| compound | symmetry | system | functional | remark | result |
|---|---|---|---|---|---|
| Ca5Al3 | I4/mcm | (001) surface | ML-r²SCAN | - | work function 3.20 eV |
| SrSc₂GeN₄ | Cmcm, No. 63 | - | ML-r²SCAN | - | mean electron mass 0.48 m_e |
| amorphous Si35C25B27N13 at 2.721 g/cm³ | - | - | ML-r2SCAN+rVV10 | a learned potential made the glass | formation energy -0.06 eV/atom |
| amorphous Sn35Ga26Zn21Al18 oxide | - | - | ML-r²SCAN | a learned potential made the glass | static dielectric constant 12.7 |
| C₁₄P₄₃Sc₄₃ glass (2.160 g/cm3) | - | - | ML-r2SCAN+rVV10 | a learned potential made the glass | formation energy -1.01 eV/atom |
| YTiN2 | Pmmn | (001) surface | ML-r²SCAN | - | work function 2.34 eV |
| WGeSe | P4/nmm, No. 129 | - | ML-r²SCAN | without LO-TO splitting | top optical phonon 270 cm-1 |
| In₀.₅Al₀.₁₈₇₅Ga₀.₃₁₂₅As–Al₀.₁₈₇₅Ga₀.₈₁₂₅As₀.₇₅P₀.₂₅ heterointerface, strained to Zn₀.₁₂₅Mg₀.₈₇₅Se (110) | - | - | ML-HSE06 + SOC | this method failed a lab check | electron barrier from the first layer into the second 0.16 eV |
| BGGS | P3, No. 143 | - | ML-r²SCAN | without LO-TO splitting | top optical phonon 427 cm-1 |
| iron gallium oxide Fe₃GaO₆ | Cm, No. 8 | absolute temperature 300 K | ML-r²SCAN | - | isotopically pure lattice thermal conductivity 8.0 W/(m K) |
| amorphous Sb17As7Ge15S35Te26 | - | - | an ML model of a learned potential | - | density 4.37 g/cm³ |
| Fe₂SO₄(111) surface | Fddd, No. 70 | from the bulk band edges | ML-r2SCAN+rVV10 | - | ionization energy 4.69 eV |
| 1L Bi₂Se₃ supported on ZrSiS | - | - | ML-r2SCAN+rVV10 with HSE06 band edges | this method failed a lab check | electron barrier -0.51 eV |
| amorphous Te4Se96 | - | - | ML-r2SCAN+rVV10 | a learned potential made the glass | density 4.26 g/cm³ |
| Fddd Ag2SO4(001) on P-3m1 CaMg2Sb2(0001) | - | - | ML-r2SCAN+rVV10 with HSE06 band edges | - | valence offset (film less substrate) -2.36 eV |
| tetragonal LuPO₄ (100) deposited on orthorhombic SrV₂O₆ (100) | - | - | ML-r2SCAN+rVV10 with HSE06 band edges | - | valence offset (film less substrate) 1.88 eV |
| La₂PdSiO₆ | P2₁2₁2₁, No. 19 | absolute temperature 300 K | ML-r²SCAN | - | isotopically pure lattice thermal conductivity 2.72 W/(m K) |
| strontium palladium carbide Sr₃Pd₇C₂ | R3̄m, No. 166 | - | ML-r²SCAN | - | bulk modulus 102 GPa |
| Cd (0001) on top of HfO₂ (001) (tetragonal zirconia type) | - | - | ML-r2SCAN+rVV10 with HSE06 band edges | - | electron barrier 1.23 eV |
| BeMn2Si4O12 | C2 | - | ML-r2SCAN+U | - | mean electron mass 3.0 m_e |
| lanthanum cobalt telluride La₅CoTe₄ | I4/m, No. 87 | - | ML-r²SCAN | - | phonon-limited resistivity at 300 K 126 μΩ cm |
| amorphous Ga60Ti40 oxynitride with 39% N | - | - | ML-HSE06 | a learned potential made the glass | estimated gap with tail states 3.12 eV |
| S dissolved in Cu at 500 K | - | - | ML-r²SCAN | - | free energy of segregation to grain boundaries -1.00 eV |
| Ca (111) on top of scheelite-structured LiYF₄ (112) | - | - | ML-r2SCAN+rVV10 | this method failed a lab check | work of separation 0.62 J/m² |
| monolayer PdSe2 on Ti2CCl2 | - | - | ML-r2SCAN+rVV10 with HSE06 band edges | this method failed a lab check | electron barrier 1.02 eV |
| Si₀.₈₃Sr₀.₁₂Y₀.₀₅O₁.₈₅₅ glass | - | - | ML-r²SCAN | a learned potential made the glass | formation energy -3.01 eV/atom |
| Mg₂CdTeO₆ | R3, No. 146 | Te-site Sb | ML-r2SCAN with HSE06 band edges | further charges may be stable | transition level above valence band (0/-1) 1.23 eV |
| calcium beryllium antimonide Ca₂BeSb₂ | Ibam, No. 72 | Be diffusing interstitially, ion charge: 2, path: the easiest | ML-HSE06 on a learned potential's paths | - | migration barrier 0.65 eV |
| C₆H₁₅NO₈ | P2₁, No. 4 | - | ML-PBEsol+U | - | electronic permittivity 2.45 |
| 1L GeSe supported on Ag (110) | - | - | ML-r2SCAN+rVV10 | - | unrelaxed work of separation 0.97 J/m² |
| YZnAsO | P4/nmm, No. 129 | As-site Sn | ML-DD-RSH-CAM | further charges may be stable | transition level above valence band (0/-1) 0.53 eV |
| Ti4InPN2 | P-6m2 | - | ML-r²SCAN | - | shear modulus 113 GPa |